# Values estimated by a neural network for possibly hypothetical materials

With ML-r2SCAN+rVV10, we obtain for a-Cr-H-N (11 at.% H and 9 at.% N, balance Cr, ρ = 2.114 g/cm³) (remark: a learned potential made the glass) an energy of formation ΔEf of 0.3 eV atom⁻¹.

Calculations on tetragonal TiNbWAl (space group P4mm, #99) with ML-r2SCAN yield a modulus of rigidity of 79 GPa.

With ML-r2SCAN, we obtain for Re in Cu at 500 K a Gibbs energy of GB segregation of -0.3 eV.

Calculations on tetragonal YCoN (space group P42/mmc, #131) with ML-r2SCAN, quasi-harmonic to first order yield a r²SCAN orientation-averaged coefficient of linear thermal expansion at 300 K of 6 ×10⁻⁶ K⁻¹.